These calculated values have been blurred a little, so none is exact.

Based on approximate DFT (r2SCAN), the upper bound on the 3D migration barrier for Ga-vacancy-assisted migration of Ga-site Mg in wurtzite GaN (P63mc, no. 186, net charge -4) (remark: The guest and the vacancy have formal charges of one sign, so they may repel, and be kept together only by the definition) is estimated at 2.72 eV.
The approximate DFT (r2SCAN) number for the upper bound on the 3D migration barrier of migration of the Cu interstitial in garnet Y3Al5O12 (Ia-3d, no. 230, doubly positive, unpaired electrons: 1) is about 0.43 eV.
The approximate DFT (r2SCAN) prediction for the upper bound on the 3D migration barrier of migration of the O interstitial in β-Si3N4 (P63/m, no. 176, doubly negative) is 2.61 eV.
The approximate DFT (r2SCAN) data give the upper bound on the 3D migration barrier for migration of the Mo interstitial in hexagonal La2O3 (P-3m1, no. 164, doubly positive) (remark: The lowest form's or the saddle's largest moves, in the smaller cell and then in HSE06, add up to over 0.8 Å, so HSE06's value is less sure; If the spin changes on the way, to 2 unpaired electrons, the barrier in r2SCAN could be as low as 2.43 eV; If the spin changes on the way, to 2 unpaired electrons, the barrier in HSE06 could be as low as 2.43 eV) as 3.97 eV.
In the approximate DFT (r2SCAN) description of migration of the H interstitial in bulk 2H-WSe2 (P63/mmc, no. 194, singly positive), the upper bound on the 3D migration barrier is about 1.50 eV.
Based on approximate DFT (r2SCAN), the upper bound on the 3D migration barrier for O-vacancy-assisted migration of O-site N in monoclinic ZrO2 (P21/c, no. 14, singly negative) is estimated at about 3.1 eV.
System: Ga migration by the interstitial mechanism in Al2O3 (C2/m, θ-phase, charge +3); functional: approximate DFT (r2SCAN); diffusion barrier in the (1 0 0) plane (upper limit): about 1.36 eV.
With exchange and correlation described by approximate DFT (r2SCAN), the upper bound on the 3D migration barrier for migration of the Li interstitial in ordered ferroelectric Hf0.5Zr0.5O2 (Pc, no. 7, singly positive) is about 3.13 eV.
Turning to migration of the Fe interstitial in orthorhombic Si2N2O (Cmc21, no. 36, net charge 0, unpaired electrons: 2), the approximate DFT (r2SCAN) diffusion barrier in the (1 0 0) plane (upper limit) amounts to about 2.19 eV.
For migration of the Cl interstitial in garnet Y3Al5O12 (Ia-3d, no. 230, singly negative) (remark: In r2SCAN a form with the displaced host atom further from the guest, or the host further rearranged, lies up to 0.7 eV below the lowest compact form), we find the approximate DFT (r2SCAN) upper bound on the 3D migration barrier to be 0.96 eV.
When Pd migration by the interstitial mechanism in AlN (P63mc, wurtzite, charge 0) is treated with approximate DFT (r2SCAN), the upper bound on the 3D migration barrier is about 1.68 eV.
